Machine-learning estimates (not first-principles results).

Formula, Space group, Functional, Bare plasma frequency ωpl [eV]
orthorhombic La-Mg-Zn compound La3Mg4Zn4, Immm, ML-r2SCAN, 3.10
rhombohedral La-Zr-Bi compound LaZrBi2, R-3m, ML-r2SCAN+rVV10, 3.52
tetragonal Sr-Ga-Hg-Ru compound Sr2Ga3HgRu2, P-42m, ML-r2SCAN, 3.26
tetragonal Rh-Zn-Ir compound Rh2ZnIr, P4mm, ML-r2SCAN, 5.51
tetragonal Ni-Ru-Pt compound NiRu3Pt12, P4/mmm, ML-r2SCAN, 4.69
Hf2In, P63/mmc, ML-r2SCAN, 3.63
monoclinic LaCoSiRhC, C2/m, ML-r2SCAN, 2.44
hexagonal Ca2Zn6O3 (calcium zinc oxide), P-62m, ML-r2SCAN, 3.82
orthorhombic Ga-Bi compound Ga4Bi, Imma, ML-r2SCAN, 7.30
monoclinic CuGeSiP3, Cm, ML-r2SCAN, 0.49
cubic Y-Co-Al compound Y3Co6Al2, Im-3m, ML-r2SCAN, 2.13
monoclinic Ti3Co8PPdRh, C2/m, ML-r2SCAN, 2.39
tetragonal Co2RhGe2 (cobalt rhodium germanide), P4/mbm, ML-r2SCAN, 3.13
SnBiSbPd8, C2/m, ML-r2SCAN, 4.50
hexagonal Mo-Re-Os compound MoRe3Os4, P63/mmc, ML-r2SCAN, 5.78
orthorhombic Ti-Nb-Al compound TiNb14Al, Imm2, ML-r2SCAN, 4.39